# A fitted model's guesses for known or invented materials

## interface of In₀.₃₁₂₅Ga₀.₆₈₇₅As₀.₃₁₂₅Sb₀.₆₈₇₅ with Al₀.₅Ga₀.₅As₀.₅₆₂₅Sb₀.₄₃₇₅, coherently strained to (110)-oriented GaSb
ML-HSE06+SOC results
remark: this method failed a lab check
hole barrier from In₀.₃₁₂₅Ga₀.₆₈₇₅As₀.₃₁₂₅Sb₀.₆₈₇₅ into Al₀.₅Ga₀.₅As₀.₅₆₂₅Sb₀.₄₃₇₅: 0.26 eV

## interface of Ge₀.₃₄₃₇₅Si₀.₆₅₆₂₅ with Ga₀.₆₂₅Al₀.₃₇₅As, coherently strained to (001)-oriented InP
ML-HSE06+SOC results
remark: this method failed a lab check
hole barrier from Si₀.₆₅₆₂₅Ge₀.₃₄₃₇₅ into Al₀.₃₇₅Ga₀.₆₂₅As: 0.31 eV

## interface of Al₀.₇₅Ga₀.₂₅As₀.₂₅Sb₀.₇₅ with Zn₀.₄₃₇₅Cd₀.₀₆₂₅Mg₀.₅Se, coherently strained to (001)-oriented Zn₀.₆₂₅Cd₀.₃₇₅Se
ML-HSE06+SOC results
remark: this method failed a lab check
hole barrier from Al₀.₇₅Ga₀.₂₅As₀.₂₅Sb₀.₇₅ into Zn₀.₄₃₇₅Cd₀.₀₆₂₅Mg₀.₅Se: 1.90 eV

## Zn0.1875Cd0.8125Se/Zn0.1875Mg0.8125Se on GaSb(001)
ML-HSE06+SOC results
remark: this method failed a lab check
hole barrier from Zn₀.₁₈₇₅Cd₀.₈₁₂₅Se into Zn₀.₁₈₇₅Mg₀.₈₁₂₅Se: 0.54 eV

## interface of Si₀.₆₈₇₅Ge₀.₂₁₈₇₅Sn₀.₀₉₃₇₅ with Ge₀.₁₂₅Si₀.₈₇₅, coherently strained to (001)-oriented InP
ML-HSE06+SOC results
remark: this method failed a lab check
hole barrier from Si₀.₆₈₇₅Ge₀.₂₁₈₇₅Sn₀.₀₉₃₇₅ into Si₀.₈₇₅Ge₀.₁₂₅: 0.10 eV

## interface of Zn₀.₉₃₇₅Mg₀.₀₆₂₅O with Ga₀.₅Al₀.₅N, coherently strained to (0001)-oriented GaN
ML-HSE06+SOC results
remark: this method failed a lab check
hole barrier from Mg₀.₀₆₂₅Zn₀.₉₃₇₅O into Al₀.₅Ga₀.₅N: 0.38 eV

## CdSe/Zn0.1875Cd0.8125Se0.5625Te0.4375 on GaSb(110)
ML-HSE06+SOC results
remark: this method failed a lab check
hole barrier from CdSe into Zn₀.₁₈₇₅Cd₀.₈₁₂₅Se₀.₅₆₂₅Te₀.₄₃₇₅: -0.50 eV

## InAs0.625P0.375/In0.375Al0.1875Ga0.4375As on InP(001)
ML-HSE06+SOC results
remark: this method failed a lab check
hole barrier from InAs₀.₆₂₅P₀.₃₇₅ into In₀.₃₇₅Al₀.₁₈₇₅Ga₀.₄₃₇₅As: 0.00 eV